Estimates, from a fitted model

Columns: ML-estimated atomic volume Ω [Å³]; ML-estimated melting point T_m [K]; ML-estimated bulk modulus [GPa]
V4Au3 is 15.1 1532 176
Mn7YO12 is 10.2 1811 180
LaAl9Si4 is 18.7 1137 81
AuEuGa is 23 1245 60
Be3As2 is 14.3 1766 83
Ba8ZnGe6O21 is 16.9 1739 77
Cs2RbMn2S9 is 29 826 15.7
CoH8Br2O10 is 10.6 472 23.6